Surrogate-model predictions

Al2O3 in R-3c, V_O-mediated As_O diffusion, corundum, singly positive by ML-HSE => migration barrier 3.07 eV
SnO2 in P42/mnm, Si migration by the interstitial mechanism, rutile, charge 0 by ML-predicted HSE => migration barrier 0.81 eV
CdTe in F-43m, V_Cd-mediated Ge_Cd diffusion, zinc-blende, doubly negative by ML-predicted r²SCAN => migration barrier 1.52 eV
HfO2 in P21/c, interstitial sulfur (S_i) diffusion, monoclinic, net charge 0 by ML-estimated r²SCAN => migration barrier 1.87 eV
AlN in P63mc, C migration by the interstitial mechanism, wurtzite, charge +4 by estimated r²SCAN => migration barrier 1.88 eV
ZnSe in F-43m, V_Zn-mediated Y_Zn diffusion, zinc-blende, singly negative by estimated r²SCAN => migration barrier 1.58 eV
TiO2 in P42/mnm, interstitial tantalum (Ta_i) diffusion, rutile, net charge +5 by surrogate r²SCAN => migration barrier 1.32 eV
YOF in R-3m, interstitial chromium (Cr_i) diffusion, rhombohedral, singly positive by ML-predicted r²SCAN => migration barrier 1.48 eV
ZrSiO4 in I41/amd, Sb migration by the interstitial mechanism, zircon-type, charge -1 by ML-HSE => migration barrier 0.51 eV
ZnS in F-43m, V_Zn-mediated Ta_Zn diffusion, zinc-blende, net charge 0 by ML-r²SCAN => migration barrier 1.64 eV
ordered In0.5Ga0.5As in P-4m2, interstitial tin (Sn_i) diffusion, ordered zinc-blende, singly positive by ML-HSE => migration barrier 0.82 eV
InP in F-43m, Cr migration by the interstitial mechanism, zinc-blende, charge +3 by surrogate r²SCAN => migration barrier 1.54 eV
ZrO2 in P21/c, interstitial yttrium (Y_i) diffusion, monoclinic, triply positive by surrogate HSE => migration barrier 2.2 eV
BeO in P63mc, interstitial bromine (Br_i) diffusion, wurtzite, triply positive by ML-predicted r²SCAN => migration barrier 2.53 eV
Cu2O in Pn-3m, N migration by the interstitial mechanism, cuprite, charge +1 by ML-predicted r²SCAN => migration barrier 1.12 eV
GaN in P63mc, interstitial chromium (Cr_i) diffusion, wurtzite, net charge 0 by ML-HSE => migration barrier 1.78 eV